Read every value below as a machine-learned estimate of what the stated method would give, not as a calculation or measurement. Some random noise has been added.

For the Mn_i defect at the interface of SiGe(001) with an overlayer of NiAs (remark: an idealized interface), we find the surrogate r2SCAN interfacial segregation energy to be -2.0 eV.
Note that the surrogate HSE06 pair binding energy for the 1NN complex of substitutional Pd on the In site with C on the In sublattice in zinc-blende InP (remark: all defects neutral) is about 0.1 eV.
This section concerns substitutional Te placed at the Sc2Pt (relaxed from COD 2106085)-on-Si(111) interface (remark: an idealized interface), whose best-site segregation energy (interface minus semiconductor interior) in surrogate r2SCAN is -1.1 eV.
The value we adopt for the surrogate r2SCAN separation energy per unit area (after relaxation, impurity kept on the side that minimizes the energy) of the Ca(001)/B-ended aluminium diboride-type ZrB2(0001) interface after the addition of a sheet density of 9.6e14 F atoms per cm² (remark: not checked against measurements) is about 3.1 J/m2.
Our surrogate HSE06 estimate of the incremental interstitial binding energy for Si (Fd-3m) containing an interstitial Mo atom attached to the dopant-decorated vacancy Mg4V (remark: all defects neutral) is about 2.17 eV.
Property: segregation energy (minimum dopant energy over interface sites minus its energy within the semiconductor); system: the Cr interstitial at the Os/Si(111) interface (remark: an idealized interface); surrogate r2SCAN value: -2.3 eV.
For X2 oxyorthosilicate-type Y2SiO5(-111) covered first with Mn at 5.3 atoms per nm² and then with Pd(001) (remark: this method failed a lab check: a work of adhesion's change between two substrates), surrogate r2SCAN+rVV10 gives the interfacial work of separation as 1.7 J/m².
